Zn4CuSc5 (P4/mmm) by ML-DFT-r2SCAN → RMS Fermi velocity 4.15 ×10⁵ m/s
AuCa5Si2 (I4/mcm) by ML-DFT-r2SCAN → RMS Fermi velocity 2.80 ×10⁵ m/s